Output of a DFT surrogate for possibly hypothetical materials.

Within ML-r²SCAN, V2MoGe2 [P4/mbm] is found to have a magnetization of 0.02 T.
RbK2SmV2O8 [Pc] was studied in ML-r2SCAN shifted to the HSE06 gap, where its threshold energy for direct absorption of 10 per micrometer equals 5.4 eV.
Ge$_{7}$As$_{7}$P$_{24}$ [I$\bar{4}$] was studied in ML-r2SCAN+rVV10 and r2SCAN, where its stiffness coefficient c$_{13}$ equals 18 GPa.
Within ML-r²SCAN, In$_{2}$CrO$_{6}$ [C2/c] is found to have a mean atomic volume of 13 Å3/atom.